Estimated by a model fitted to DFT

We ran ML-predicted r2SCAN+rVV10 on P21/m Ir4Si5(001) on F-43m ZnTe(100) (remark: this method failed a lab check: work of separation) and found that its interface separation energy is 1.2 J/m².
When a Mo3Ge (100) (Pm-3n)/V3Ge (110) (Pm-3n) junction is calculated with ML-predicted r2SCAN+rVV10, the interface separation energy is 5.4 J/m².
We ran ML-predicted r2SCAN+rVV10 on I4/mmm In(110) on Cmcm YSi(010) and found that its interface separation energy is 1.5 J/m².
When Pb (001) on tetragonal zirconia-structured HfO2 (101) is calculated with ML-predicted r2SCAN+rVV10 (remark: this method failed a lab check: a work of adhesion's change between two substrates), the work of interfacial separation per unit area is 0.4 J/m².
We ran ML-predicted r2SCAN+rVV10 on a Ti3AlC (100) (Pm-3m)/Ge (110) (Fd-3m) junction (remark: this method failed a lab check: work of separation) and found that its interface separation energy is 2.5 J/m².
We ran ML-predicted r2SCAN+rVV10 on a Pd3Sn (110) (Pm-3m)/V3B2 (100) (P4/mbm) junction and found that its interface separation energy is 4.5 J/m².
When a V3Ge (100) (Pm-3n)/MgF2 (100) (P42/mnm) junction is calculated with ML-predicted r2SCAN+rVV10 (remark: this method failed a lab check: work of separation), the interface separation energy is 0.9 J/m².
We ran ML-predicted r2SCAN+rVV10 on a MgRh2O4 (110) (Fd-3m)/SrZrO3 (001) (Pnma) junction and found that its interface separation energy is 2.9 J/m².
We ran ML-predicted r2SCAN+rVV10 on a Ru5Si3 (010) (Pbam)/NbAs (001) (I41md) junction and found that its interface separation energy is 4.8 J/m².
We ran ML-predicted r2SCAN+rVV10 on an Y3TaO7 (010) (C2221)/Rb2S3 (010) (Cmc21) junction and found that its interface separation energy is 1 J/m².
We ran ML-predicted r2SCAN+rVV10 on a WC (10-10) (P-6m2)/NiMnSb (110) (F-43m) junction and found that its interface separation energy is 3.1 J/m².
We ran ML-predicted r2SCAN+rVV10 on P42/mnm MoO2(100) on P4/mbm Hf3Ge2(100) and found that its interface separation energy is 2.7 J/m².
When Pbcn V2C(110) on P-6m2 WC(11-20) is calculated with ML-predicted r2SCAN+rVV10, the interface separation energy is 5.1 J/m².
When P-3m1 Ag2F(01-11) on Fm-3m Ag(100) is calculated with ML-predicted r2SCAN+rVV10, the interface separation energy is 1.7 J/m².
We ran ML-predicted r2SCAN+rVV10 on a VRh3 (110) (Pm-3m)/SrTiN2 (001) (P4/nmm) junction (remark: this method failed a lab check: work of separation) and found that its interface separation energy is 2.4 J/m².
When Cmcm YGe(010) on R-3 NiTiO3(0001) is calculated with ML-predicted r2SCAN+rVV10 (remark: this method failed a lab check: work of separation), the interface separation energy is 2.5 J/m².
We ran ML-predicted r2SCAN+rVV10 on an Y3Ge5 (011) (Fdd2)/InGa3N4 (010) (Cm) [wurtzite (11-20)] junction (remark: this method failed a lab check: work of separation) and found that its interface separation energy is 2 J/m².
We ran ML-predicted r2SCAN+rVV10 on a RuB2 (001) (Pmmn)/SrCaSi (001) (Pnma) junction (remark: this method failed a lab check: work of separation) and found that its interface separation energy is 2.4 J/m².
When a WN (10-12) (P-6m2)/MgAl2O4 (100) (Fd-3m) junction is calculated with ML-predicted r2SCAN+rVV10 (remark: this method failed a lab check: work of separation), the interface separation energy is 2.6 J/m².
When Al (001) on Co-terminated CoSi (111) is calculated with ML-predicted r2SCAN+rVV10 (remark: this method has passed no lab check, and failed one on pairs that react), the work of interfacial separation per unit area is 2.7 J/m².
We ran ML-predicted r2SCAN+rVV10 on Sb (0001) on N-terminated Ta2N (0001) (remark: this method has passed no lab check, and failed one on pairs that react) and found that its work of interfacial separation per unit area is 0.4 J/m².
We ran ML-predicted r2SCAN+rVV10 on P63/mmc Cr2AlC(0001) on Pbcn V2C(110) and found that its interface separation energy is 5.1 J/m².
When Fm-3m Co(110) on R-3 Mo3Te4(10-11) is calculated with ML-predicted r2SCAN+rVV10, the interface separation energy is 1.6 J/m².
We ran ML-predicted r2SCAN+rVV10 on a Mo (110) (Im-3m)/HoRh (110) (Pm-3m) junction and found that its interface separation energy is 3.5 J/m².
We ran ML-predicted r2SCAN+rVV10 on a Cu (110) (Fm-3m)/Mo2N (001) (I41/amd) junction and found that its interface separation energy is 2.9 J/m².
When P63/mmc Ta2AlC(0001) on Pnma Co2Si(001) is calculated with ML-predicted r2SCAN+rVV10, the interface separation energy is 5 J/m².
We ran ML-predicted r2SCAN+rVV10 on P63/mmc AuSn(10-11) on Fm-3m SnF3(100) (remark: this method failed a lab check: work of separation) and found that its interface separation energy is 0.3 J/m².
We ran ML-predicted r2SCAN+rVV10 on a Pr (0001) (P63/mmc)/KErTe2 (10-14) (R-3m) junction (remark: this method failed a lab check: work of separation) and found that its interface separation energy is 1.2 J/m².
We ran ML-predicted r2SCAN+rVV10 on Nb (110) on BeAl2O4 (101) (remark: this method failed a lab check: a work of adhesion's change between two substrates) and found that its work of interfacial separation per unit area is 2.1 J/m².
When TiN (001) on LaInO3 (100) is calculated with ML-predicted r2SCAN+rVV10 (remark: this method failed a lab check: a work of adhesion's change between two substrates), the work of interfacial separation per unit area is 1.9 J/m².
When Pm-3n Nb3Au(110) on Fm-3m Cu(111) is calculated with ML-predicted r2SCAN+rVV10, the interface separation energy is 3.8 J/m².
When a Pd3Te2 (010) (Cmcm)/BaMoO4 (112) (I41/a) junction is calculated with ML-predicted r2SCAN+rVV10 (remark: this method failed a lab check: work of separation), the interface separation energy is 0.6 J/m².